Output of a DFT surrogate for known or invented materials:

At the ML-HSE06 + SOC level, the Zn<sub>0.0625</sub>Cd<sub>0.9375</sub>S/In<sub>0.625</sub>Al<sub>0.1875</sub>Ga<sub>0.1875</sub>As heterojunction on a (001) InP substrate (remark: this method failed a lab check) shows a valence-band edge of Zn<sub>0.0625</sub>Cd<sub>0.9375</sub>S above that of In<sub>0.625</sub>Al<sub>0.1875</sub>Ga<sub>0.1875</sub>As of -1.29 eV.
According to ML-HSE06 + SOC, the AlAs<sub>0.125</sub>Sb<sub>0.875</sub>/In<sub>0.625</sub>Ga<sub>0.375</sub>As<sub>0.8125</sub>P<sub>0.1875</sub> heterojunction on a (001) In<sub>0.9375</sub>Ga<sub>0.0625</sub>P substrate (remark: this method failed a lab check) has a valence-band edge of AlAs<sub>0.125</sub>Sb<sub>0.875</sub> above that of In<sub>0.625</sub>Ga<sub>0.375</sub>As<sub>0.8125</sub>P<sub>0.1875</sub> of 0.44 eV.
According to ML-HSE06 + SOC, the Si<sub>0.75</sub>Ge<sub>0.25</sub>/In<sub>0.3125</sub>Ga<sub>0.6875</sub>As heterojunction on a (110) Si<sub>0.375</sub>Ge<sub>0.625</sub> substrate (remark: this method failed a lab check) has a valence-band edge of Si<sub>0.75</sub>Ge<sub>0.25</sub> above that of In<sub>0.3125</sub>Ga<sub>0.6875</sub>As of -0.26 eV.
According to ML-HSE06 + SOC, In0.875Al0.125As0.9375P0.0625/In0.0625Al0.9375As0.75P0.25 on InP(110) (remark: this method failed a lab check) has a valence-band edge of In<sub>0.875</sub>Al<sub>0.125</sub>As<sub>0.9375</sub>P<sub>0.0625</sub> above that of In<sub>0.0625</sub>Al<sub>0.9375</sub>As<sub>0.75</sub>P<sub>0.25</sub> of 0.46 eV.
At the ML-HSE06 + SOC level, the AlAs<sub>0.875</sub>Sb<sub>0.125</sub>/Hg<sub>0.1875</sub>Zn<sub>0.375</sub>Cd<sub>0.125</sub>Mg<sub>0.3125</sub>S heterojunction on a (001) GaAs substrate (remark: this method failed a lab check) shows a valence-band edge of AlAs<sub>0.875</sub>Sb<sub>0.125</sub> above that of Hg<sub>0.1875</sub>Zn<sub>0.375</sub>Cd<sub>0.125</sub>Mg<sub>0.3125</sub>S of 1.42 eV.
According to ML-HSE06 + SOC, the In<sub>0.0625</sub>Al<sub>0.75</sub>Ga<sub>0.1875</sub>N/Al<sub>0.125</sub>Ga<sub>0.875</sub>N heterojunction on a (0001) ZnO substrate (remark: this method failed a lab check) has a valence-band edge of In<sub>0.0625</sub>Al<sub>0.75</sub>Ga<sub>0.1875</sub>N above that of Al<sub>0.125</sub>Ga<sub>0.875</sub>N of -0.31 eV.
At the ML-HSE06 + SOC level, the In<sub>0.5625</sub>Al<sub>0.1875</sub>Ga<sub>0.25</sub>As<sub>0.9375</sub>P<sub>0.0625</sub>/In<sub>0.375</sub>Al<sub>0.625</sub>As<sub>0.75</sub>Sb<sub>0.25</sub> heterojunction on a (110) InP substrate (remark: this method failed a lab check) shows a valence-band edge of In<sub>0.5625</sub>Al<sub>0.1875</sub>Ga<sub>0.25</sub>As<sub>0.9375</sub>P<sub>0.0625</sub> above that of In<sub>0.375</sub>Al<sub>0.625</sub>As<sub>0.75</sub>Sb<sub>0.25</sub> of -0.16 eV.
At the ML-HSE06 + SOC level, the In<sub>0.1875</sub>Al<sub>0.6875</sub>Ga<sub>0.125</sub>N/Al<sub>0.75</sub>In<sub>0.25</sub>P heterojunction on a (0001) AlN substrate (remark: this method failed a lab check) shows a valence-band edge of In<sub>0.1875</sub>Al<sub>0.6875</sub>Ga<sub>0.125</sub>N above that of Al<sub>0.75</sub>In<sub>0.25</sub>P of -0.40 eV.
At the ML-HSE06 + SOC level, the In<sub>0.1875</sub>Al<sub>0.8125</sub>P/GaAs<sub>0.1875</sub>P<sub>0.8125</sub> heterojunction on a (001) In<sub>0.3125</sub>Ga<sub>0.6875</sub>As substrate (remark: this method failed a lab check) shows a valence-band edge of In<sub>0.1875</sub>Al<sub>0.8125</sub>P above that of GaAs<sub>0.1875</sub>P<sub>0.8125</sub> of -0.60 eV.
At the ML-HSE06 + SOC level, the In<sub>0.1875</sub>Ga<sub>0.8125</sub>Sb/In<sub>0.625</sub>Al<sub>0.375</sub>As<sub>0.5625</sub>P<sub>0.4375</sub> heterojunction on a (001) AlAs<sub>0.625</sub>Sb<sub>0.375</sub> substrate (remark: this method failed a lab check) shows a valence-band edge of In<sub>0.1875</sub>Ga<sub>0.8125</sub>Sb above that of In<sub>0.625</sub>Al<sub>0.375</sub>As<sub>0.5625</sub>P<sub>0.4375</sub> of 1.32 eV.
According to ML-HSE06 + SOC, the AlP/In<sub>0.4375</sub>Ga<sub>0.5625</sub>As<sub>0.4375</sub>P<sub>0.5625</sub> heterojunction on a (001) In<sub>0.0625</sub>Al<sub>0.9375</sub>P substrate (remark: this method failed a lab check) has a valence-band edge of AlP above that of In<sub>0.4375</sub>Ga<sub>0.5625</sub>As<sub>0.4375</sub>P<sub>0.5625</sub> of -1.06 eV.
According to ML-HSE06 + SOC, the GaSb/GaP heterojunction on a (110) AlP<sub>0.8125</sub>Sb<sub>0.1875</sub> substrate (remark: this method failed a lab check) has a valence-band edge of GaSb above that of GaP of 1.51 eV.
According to ML-HSE06 + SOC, the Zn<sub>0.25</sub>Mg<sub>0.75</sub>Se/CdS<sub>0.5625</sub>Se<sub>0.4375</sub> heterojunction on a (001) In<sub>0.0625</sub>Al<sub>0.9375</sub>As<sub>0.5</sub>P<sub>0.5</sub> substrate (remark: this method failed a lab check) has a valence-band edge of Zn<sub>0.25</sub>Mg<sub>0.75</sub>Se above that of CdS<sub>0.5625</sub>Se<sub>0.4375</sub> of -0.37 eV.
According to ML-HSE06 + SOC, the In<sub>0.3125</sub>Al<sub>0.5</sub>Ga<sub>0.1875</sub>As<sub>0.0625</sub>P<sub>0.9375</sub>/AlAs<sub>0.9375</sub>P<sub>0.0625</sub> heterojunction on a (110) GaAs substrate (remark: this method failed a lab check) has a valence-band edge of In<sub>0.3125</sub>Al<sub>0.5</sub>Ga<sub>0.1875</sub>As<sub>0.0625</sub>P<sub>0.9375</sub> above that of AlAs<sub>0.9375</sub>P<sub>0.0625</sub> of -0.11 eV.
According to ML-HSE06 + SOC, In0.3125Ga0.6875As0.6875Sb0.3125/In0.8125Al0.1875As on InP(001) (remark: this method failed a lab check) has a valence-band edge of In<sub>0.3125</sub>Ga<sub>0.6875</sub>As<sub>0.6875</sub>Sb<sub>0.3125</sub> above that of In<sub>0.8125</sub>Al<sub>0.1875</sub>As of 0.36 eV.
According to ML-HSE06 + SOC, the In<sub>0.5</sub>Al<sub>0.5</sub>P/Si<sub>0.625</sub>Ge<sub>0.375</sub> heterojunction on a (110) GaAs substrate (remark: this method failed a lab check) has a valence-band edge of In<sub>0.5</sub>Al<sub>0.5</sub>P above that of Si<sub>0.625</sub>Ge<sub>0.375</sub> of -0.88 eV.
According to ML-HSE06 + SOC, the In<sub>0.5</sub>Ga<sub>0.5</sub>As/In<sub>0.3125</sub>Ga<sub>0.6875</sub>As<sub>0.6875</sub>Sb<sub>0.3125</sub> heterojunction on a (001) GaAs substrate (remark: this method failed a lab check) has a valence-band edge of In<sub>0.5</sub>Ga<sub>0.5</sub>As above that of In<sub>0.3125</sub>Ga<sub>0.6875</sub>As<sub>0.6875</sub>Sb<sub>0.3125</sub> of -0.43 eV.
According to ML-HSE06 + SOC, the GaAs<sub>0.4375</sub>P<sub>0.5625</sub>/Hg<sub>0.5</sub>Mg<sub>0.5</sub>S heterojunction on a (001) GaAs substrate (remark: this method failed a lab check) has a valence-band edge of GaAs<sub>0.4375</sub>P<sub>0.5625</sub> above that of Hg<sub>0.5</sub>Mg<sub>0.5</sub>S of 1.14 eV.
According to ML-HSE06 + SOC, AlAs/Si0.1875Ge0.75Sn0.0625 on GaAs(110) (remark: this method failed a lab check) has a valence-band edge of AlAs above that of Si<sub>0.1875</sub>Ge<sub>0.75</sub>Sn<sub>0.0625</sub> of -1.21 eV.
At the ML-HSE06 + SOC level, the AlAs<sub>0.25</sub>Sb<sub>0.75</sub>/GaSb heterojunction on a (001) GaAs substrate (remark: this method failed a lab check) shows a valence-band edge of AlAs<sub>0.25</sub>Sb<sub>0.75</sub> above that of GaSb of -0.67 eV.
According to ML-HSE06 + SOC, the In<sub>0.75</sub>Al<sub>0.25</sub>As/Al<sub>0.8125</sub>Ga<sub>0.1875</sub>Sb heterojunction on a (110) AlAs<sub>0.25</sub>Sb<sub>0.75</sub> substrate (remark: this method failed a lab check) has a valence-band edge of In<sub>0.75</sub>Al<sub>0.25</sub>As above that of Al<sub>0.8125</sub>Ga<sub>0.1875</sub>Sb of -0.50 eV.
At the ML-HSE06 + SOC level, the Al<sub>0.4375</sub>Ga<sub>0.5625</sub>As/Cd<sub>0.125</sub>Mg<sub>0.875</sub>Se heterojunction on a (001) Zn<sub>0.25</sub>Cd<sub>0.75</sub>Se substrate (remark: this method failed a lab check) shows a valence-band edge of Al<sub>0.4375</sub>Ga<sub>0.5625</sub>As above that of Cd<sub>0.125</sub>Mg<sub>0.875</sub>Se of 1.63 eV.
According to ML-HSE06 + SOC, the AlP<sub>0.0625</sub>Sb<sub>0.9375</sub>/In<sub>0.8125</sub>Ga<sub>0.1875</sub>As<sub>0.75</sub>P<sub>0.25</sub> heterojunction on a (001) InP substrate (remark: this method failed a lab check) has a valence-band edge of AlP<sub>0.0625</sub>Sb<sub>0.9375</sub> above that of In<sub>0.8125</sub>Ga<sub>0.1875</sub>As<sub>0.75</sub>P<sub>0.25</sub> of 0.45 eV.
According to ML-HSE06 + SOC, the GaAs/In<sub>0.25</sub>Al<sub>0.75</sub>As<sub>0.5</sub>P<sub>0.5</sub> heterojunction on a (001) InP substrate (remark: this method failed a lab check) has a valence-band edge of GaAs above that of In<sub>0.25</sub>Al<sub>0.75</sub>As<sub>0.5</sub>P<sub>0.5</sub> of 0.60 eV.